Li4ZnU3N8 (R-3m) / ML-DFT (r2SCAN) / estimated Eg (with SOC) 1.0 eV
Cr4FeIr5 (P4/mmm) / ML-DFT (r2SCAN) / estimated Eg (with SOC) 0.0 eV
F8GeHf (Pbcm) / ML-hybrid DFT (HSE06) / estimated Eg (with SOC) 8.1 eV
MnNi2Te6 (P-31m) / ML-r2SCAN+rVV10 / estimated Eg (with SOC) 0.0 eV
GaOsS4 (P2/m) / ML-r2SCAN+rVV10 / estimated Eg (with SOC) 0.0 eV
CaO6Ra2Rh (Fm-3m) / ML-DFT (r2SCAN) / estimated Eg (with SOC) 0.4 eV
Be3CdSn2Ge2Sb2As6 (P21/c) / ML-r2SCAN+rVV10 / estimated Eg (with SOC) 0.2 eV
CuO6PtTe (C2/c) / ML-hybrid DFT (HSE06) / estimated Eg (with SOC) 2.6 eV